Estimates for ideal, clean interfaces

With ML-r2SCAN+rVV10, we obtain for a LaInO3(110)/Ba5Nb4O15(0001) stack a work of separation of 1.17 J/m². Calculations on I41/amd YSi2(001) on P21/c HfO2(111) with ML-r2SCAN+rVV10 (remark: this method failed a lab check: work of separation) yield a work of separation of 0.94 J/m². Calculations on TiN(001) bonded to anti-anatase-type Mo2N(100) with ML-r2SCAN+rVV10 (remark: this method has passed no lab check, and failed one on pairs that react) yield a work of separation of 3.54 J/m². With ML-r2SCAN+rVV10, we obtain for P4/mmm TiAl(001) on Fm-3m Pb(111) a work of separation of 2.61 J/m². Calculations on a Ti8Se3(001)/Cu2GeSe3(010) stack with ML-r2SCAN+rVV10 (remark: this method failed a lab check: work of separation) yield a work of separation of 2.4 J/m². Calculations on a RuAl2(101)/HfO2(010) (Pbca) stack with ML-r2SCAN+rVV10 yield a work of separation of 2.09 J/m². Calculations on an YPt2(110)/YH2(110) stack with ML-r2SCAN+rVV10 yield a work of separation of 2.73 J/m². Calculations on Pm-3m AuZn(111) on F-43m GaSb(111)A with ML-r2SCAN+rVV10 (remark: this method failed a lab check: work of separation) yield a work of separation of 1.41 J/m².